1. Zr2Ru3In (space group P4/mmm): ML-DFT (r2SCAN) B0 189 GPa
2. ZrFe4Sn (space group F-43m), Fe and Sn on each other's sites, charge: 0: ML-DFT (r2SCAN) site-exchange energy for two neighboring atoms 1.12 eV
3. tantalum monosulfide (space group P-6m2): ML-DFT (r2SCAN) (remark: without LO-TO splitting) highest-frequency Γ mode without LO–TO splitting 351 cm⁻¹
4. 1L SnO contacted by Re(0001): ML-r2SCAN+rVV10 unrelaxed work of adhesion 1.65 J/m²
5. (122)-oriented ScHfGe4 surface (space group Amm2): ML-DFT (r2SCAN) specific surface energy 1.22 J/m²
6. (001)-oriented potassium metaantimonate surface (space group C2/m): ML-DFT (r2SCAN) ionization potential (IP) 3.95 eV
7. Pm-3m Ti3AlC(111) on R-3m TlSbTe2(01-12): ML-r2SCAN+rVV10 with HSE06 band edges (remark: this method failed a lab check) electron Schottky barrier 0.05 eV
8. KY6Zr3Ag7Se19 (space group C2): ML-r2SCAN+rVV10 predicted VBM–CBM gap 1.23 eV
9. HgLuW2O8 (space group P2/c), Hg–Lu antisite pair, charge: 0: ML-DFT (r2SCAN) site-exchange energy for two neighboring atoms 2.02 eV
10. BaY4Si5O17 (space group P21/m): ML-DFT (r2SCAN) CBM effective mass 0.54 mₑ
11. 39Y2O3·25Nb2O5·20Al2O3·16Ta2O5 glass: ML-r2SCAN with HSE06's shift (remark: a learned potential made the glass; this method failed a lab check) predicted optical band gap Eg from the Tauc plot 4.57 eV
12. Cs2RbInBi2 (space group Ibam): ML-r2SCAN+rVV10 CBM effective mass 0.126 mₑ
13. potassium orthovanadate (space group C2/c): ML-DFT (r2SCAN) lattice contribution to the thermal conductivity at 300 K (directional average, single isotope per element, r2SCAN + BTE) 0.81 W/(m·K)
14. tetragonal SnO2(100) covered by cubic SrMnO3(100): ML-r2SCAN+rVV10 with HSE06 band edges Ev(SrMnO3) - Ev(SnO2) 0.79 eV
15. amorphous La40Si39Zr21 oxynitride with 17% N: ML-r2SCAN+rVV10 (remark: a learned potential made the glass) energy of formation -3.13 eV atom⁻¹
16. 1L PtSe2 contacted by Tl(0001): ML-r2SCAN+rVV10 unrelaxed work of adhesion 0.59 J/m²